Estimated by a model fitted to DFT

MoB(001) with a Ti2C(100) overlayer by surrogate r2SCAN+rVV10 => work of separation 4.79 J/m2
I4/m Nb4N5(001) on I-42m Zr3GeO8(001) by surrogate r2SCAN+rVV10 (remark: this method failed a lab check: work of separation) => work of separation 1.75 J/m2
Immm Na2PtO2(010) on Pn-3m SiC2N4(100) by surrogate r2SCAN+rVV10 => work of separation 0.76 J/m2
BeTe(100) with a Cu2ZnSnSe4(100) overlayer by surrogate r2SCAN+rVV10 => work of separation 1.32 J/m2
TaIr3(100) with a LaRh(111) overlayer by surrogate r2SCAN+rVV10 => work of separation 3.77 J/m2
KCl(110) with a Pb(100) overlayer by surrogate r2SCAN+rVV10 (remark: this method failed a lab check: work of separation) => work of separation 0.26 J/m2
Ta(110) with a CaTi2O4(010) overlayer by surrogate r2SCAN+rVV10 => work of separation 3.02 J/m2
Hf2S(0001) with a SrNb4O6(001) overlayer by surrogate r2SCAN+rVV10 => work of separation 2.49 J/m2